Surrogate-model predictions

crystal; space group; system; theory; result
HfO2; Pca21; Ca on Hf's site next to interstitial Li; ML-HSE06; charge-neutral pair binding energy 4.77 eV
Cu2O; Pn-3m; Be on Cu's site next to interstitial H; ML-HSE06; binding energy (positive if they attract) (between neutral defects) 1.14 eV
Hf0.5Zr0.5O2 in hafnia's polar orthorhombic form, with Hf and Zr in alternate (001) planes; -; Ag on Zr's site next to Sr on Hf's site; surrogate HSE06; energy gain upon Ag_Zr(0) + Sr_Hf(0) → Ag_Zr–Sr_Hf(0) 1.06 eV
hexagonal BN; -; complex of Ti substituting for B and C substituting for B at nearest-neighbour separation; ML-HSE06; binding energy of the pair in charge state 0 0.87 eV
cubic Y2O3; Ia-3; In substituting for Y in the first coordination shell of Be occupying one Y site; surrogate HSE06; binding energy (positive if they attract) (Be_Y(-1) + In_Y(-2) → Be_Y–In_Y(-3)) 0.05 eV
monoclinic ZrO2; -; one Sc atom in place of a host Zr atom adjacent to W occupying one Zr site; ML-estimated HSE06; binding energy (positive if they attract) (Sc_Zr(0) + W_Zr(+2) → Sc_Zr–W_Zr(+2)) 0.21 eV
α-Al2O3; R-3c; Ga-on-Al substitution and Fe at a site normally held by Al side by side; ML-HSE06; binding energy (positive if they attract) (Fe_Al(-2) + Ga_Al(-2) → Fe_Al–Ga_Al(-4)) -0.99 eV
bixbyite In2O3; -; chlorine on the oxygen site paired with magnesium on the indium site; ML-estimated HSE06; Fermi-level-dependent binding energy at the conduction band's bottom 0.85 eV
3C-SiC; F-43m; Ru-on-Si substitution with the Fe_i defect as its nearest neighbour; estimated HSE06; energy lowering upon pairing, Ru_Si(+1) + Fe_i(+1) → Ru_Si–Fe_i(+2) 0.25 eV
wurtzite AlN; -; Si_Al-Ta_Al complex; ML-HSE06; defect-pair binding energy for Si_Al(+1) + Ta_Al(0) → Si_Al–Ta_Al(+1) 0.21 eV
hexagonal GeO2; -; Nb_Ge-H_i pair; estimated HSE06; equilibrium binding energy at the host's own trapped hole's level -0.56 eV
wurtzite GaN; P63mc; complex of a K_i interstitial and a nitrogen interstitial; ML-HSE06; Fermi-level-dependent binding energy at mid-gap 0.05 eV
wurtzite ZnO; -; complex of N occupying one O site and S at a site normally held by O at nearest-neighbour separation; ML-HSE06; energy released by the reaction N_O(+1) + S_O(0) → N_O–S_O(+1) 0.74 eV
diamond cubic Si; Fd-3m; K substituting for Si paired with N substituting for Si; ML-estimated HSE06; binding energy when E_F lies at the conduction band's bottom 2.4 eV
InGaZnO4; P2/m; nearest-neighbor pair of As replacing a Ga atom and an Al_Ga substitution, an ordered alloy; estimated HSE06; charge-conserving binding energy for Al_Ga(0) + As_Ga(+2) → Al_Ga–As_Ga(+2) 0.03 eV
fluorite CaF2; -; nearest-neighbour configuration of the Mg-on-Ca substitution and an extra Co atom between lattice sites; surrogate HSE06; binding energy (positive if they attract) (Mg_Ca(0) + Co_i(+1) → Mg_Ca–Co_i(+1)) 0.43 eV